MgCd4Te5 [I-4, no. 82], antisite Te on the Cd sublattice / ML-r2SCAN+rVV10 with HSE06 band edges (remark: further charges may be stable) / transition level above valence band (0/-1): 1.47 eV
YAgSe2 [P212121], B on Se's site / ML-r2SCAN with HSE06 band edges (remark: further charges may be stable) / transition level above valence band (0/-1): 0.54 eV
CaY2Se4 [Pnma, no. 62], substitutional F on the Se site / ML-r2SCAN with HSE06 band edges (remark: further charges may be stable) / transition level above valence band (0/-1): 2.45 eV
Al2GeO5 [Pnma, no. 62], antisite Al on the Ge sublattice / ML-DD-RSH-CAM (remark: further charges may be stable) / transition level above valence band (0/-1): 2.90 eV
Sr6ZrO8 [Fm-3m, no. 225], substitutional vanadium on the Zr site / ML-r2SCAN with HSE06 band edges (remark: further charges may be stable) / transition level above valence band (0/-1): 3.75 eV
MgGe2O5 [Cmcm, no. 63], substitutional Li on the Mg site / ML-r2SCAN with HSE06 band edges (remark: further charges may be stable) / transition level above valence band (0/-1): 1.59 eV
MgAs4 [P41212, no. 92], substitutional O on the As site / ML-HSE06 (remark: further charges may be stable) / transition level above valence band (0/-1): 0.74 eV
GaAl3P4 [P-43m], O on P's site / ML-HSE06 (remark: further charges may be stable) / transition level above valence band (0/-1): 1.87 eV